These calculated values have been blurred a little, so none is exact

Q: What does approximate HSE06 give for a complex of an empty O lattice site and W occupying one Hf site at nearest-neighbour separation in m-HfO2?
A: The binding energy of the complex formed via W_Hf(-1) + v_O(0) → W_Hf–v_O(-1) is 0.88 eV.